Neural-network predictions (not simulated directly).

We ran ML-r2SCAN+U and HSE06 on monoclinic ordered K1.5Li0.5Fe2Mo3S2O17 (space group C2/m) and found that its static permittivity is 9.0.